Estimates, from a fitted model

I₀.₄₄BiTeCl₀.₅₆ (RT): ML-estimated refractive index = 3.68

cesium tetragermanate (Cs₂Ge₄O₉) (P3̄c1) (RT): ML-estimated lattice parameter c = 8.80 ångströms